Estimated by a model fitted to DFT

sapphire (Al2O3), C–Sr defect pair (C_{Al}–Sr_{Al})
functional: surrogate HSE06
remark: shallow levels aren't counted
(6-/4-) CTL below the CBM: 0.81 eV

HfZrO4 (Pc), Hf on O's site next to interstitial Na, an ordered alloy
functional: ML-estimated HSE06
remark: shallow levels aren't counted
(0/+) CTL below the CBM: 1.04 eV

antiferrodistortive TiSrO3, O–Ta defect pair (O_{Sr}–Ta_{Sr})
functional: surrogate HSE06
remark: shallow levels aren't counted
(-/0) CTL below the CBM: 0.37 eV

cassiterite (SnO2), C–Ga defect pair (C_{O}–Ga_{Sn})
functional: ML-estimated HSE06
remark: shallow levels aren't counted
(+/3+) CTL below the CBM: 0.79 eV

zircon (ZrSiO4), Fe–Mg defect pair (Fe_{Si}–Mg_{Si})
functional: surrogate HSE06
remark: shallow levels aren't counted
(+/2+) CTL below the CBM: 6.16 eV

GaN, Li–Na defect pair (Li_{Ga}–Na_{Ga})
functional: ML-HSE06
remark: shallow levels aren't counted
(3-/2-) CTL below the CBM: 1.51 eV

ZnSe, Mg–vacancy defect pair (Mg_{Zn}–Vac_{Zn})
functional: ML-HSE06
remark: shallow levels aren't counted
(2-/-) CTL below the CBM: 1.67 eV

MgO, Al–Sn defect pair (Al_{Mg}–Sn_{Mg})
functional: surrogate HSE06
remark: shallow levels aren't counted
(+/3+) CTL below the CBM: 2.42 eV

GaAs, Mo–Nb defect pair (Mo_{Ga}–Nb_{Ga})
functional: ML-estimated HSE06
remark: shallow levels aren't counted
(0/+) CTL below the CBM: 0.6 eV

monoclinic HfO2, Ba–Re defect pair (Ba_{Hf}–Re_{Hf})
functional: ML-estimated HSE06
remark: shallow levels aren't counted
(-/0) CTL below the CBM: 2.62 eV

Si, Ge–O defect pair (Ge_{Si}–O_{Si})
functional: ML-estimated HSE06
remark: shallow levels aren't counted
(0/+) CTL below the CBM: 0.65 eV

m-ZrO2, Y–Fe defect pair (Y_{Zr}–Fe_{i})
functional: ML-estimated HSE06
remark: shallow levels aren't counted
(0/+) CTL below the CBM: 2.74 eV